Rough figures, taken from calculations and perturbed at random

m-hafnium dioxide, magnesium-lutetium pair (Mg_Hf–Lu_Hf) | approximate hybrid DFT (HSE06) (remark: the host may rearrange around Lu_Hf–Mg_Hf(-1)) | binding energy for Lu_Hf¹⁻ + Mg_Hf⁰ ⇌ (Lu_Hf–Mg_Hf)¹⁻ (positive = bound): 0.62 eV
theta-aluminium oxide, hydrogen-hafnium pair (Hᵢ–Hf_Al) | approximate hybrid DFT (HSE06) | E(1-/2-) - E_VBM: 6.79 eV